Predictions of a model fitted to DFT for known or invented materials (not simulated directly):

[an ML model of the study of adsorption in HSE06+D4 (starting from r²SCAN's structures)] hexagonal Sr2AuGa3(11-22) surface (P-6m2): HSE06-D4 adsorption energy of OH = -1.67 eV
[ML-DFT-r2SCAN] tetragonal MoGaMg(001) surface (I41/amd): energy of hydrogen adsorption with the regularized-restored SCAN (r²SCAN) functional = -0.28 eV